# Estimates from a network trained on simulations for possibly hypothetical materials (not first-principles results)

amorphous Ge47Al26Si15Sr12 oxide / ML-r²SCAN+rVV10 (remark: a learned potential made the glass) / formation energy: -2.45 eV/atom
amorphous Si17.3Hf10.5Mg8.3O63.9 / ML-r²SCAN+rVV10 (remark: a learned potential made the glass) / formation energy: -3.20 eV/atom
amorphous GeAsSbTe (atomic ratio Ge:As:Sb:Te = 14:10:7:69) / ML-r²SCAN+rVV10 (remark: a learned potential made the glass) / formation energy: 0.08 eV/atom
amorphous B–Al–O–N (36.2 at.% B, 4.5 at.% Al, 55.7 at.% O and 3.6 at.% N) / ML-r²SCAN+rVV10 (remark: a learned potential made the glass) / formation energy: -2.50 eV/atom
amorphous Y20.8Al16.5Ta2O60.8 / ML-r²SCAN+rVV10 (remark: a learned potential made the glass) / formation energy: -3.58 eV/atom
amorphous Si15.8Y11.4B9.6O63.2 / ML-r²SCAN+rVV10 (remark: a learned potential made the glass) / formation energy: -3.16 eV/atom
amorphous GeSbTeSe (atomic ratio Ge:Sb:Te:Se = 29:11:37:23) / ML-r²SCAN+rVV10 (remark: a learned potential made the glass) / formation energy: -0.04 eV/atom
amorphous Co48Fe29B20Y3 / ML-r2SCAN meta-GGA (remark: a learned potential made the glass) / formation energy: -0.01 eV/atom
amorphous Te25.2Si6.6Ta1.3O66.9 / ML-r²SCAN+rVV10 (remark: a learned potential made the glass) / formation energy: -1.52 eV/atom
amorphous In25Si10.7Zn2.7O61.6 / ML-r²SCAN+rVV10 (remark: a learned potential made the glass) / formation energy: -2.14 eV/atom
amorphous Si–Ti–O–N (22.3 at.% Si, 14.8 at.% Ti, 40.3 at.% O and 22.6 at.% N) / ML-r²SCAN+rVV10 (remark: a learned potential made the glass) / formation energy: -2.34 eV/atom
SnBaGe glass (atomic ratio Sn:Ba:Ge = 58:25:17) / ML-r²SCAN+rVV10 (remark: a learned potential made the glass) / formation energy: -0.31 eV/atom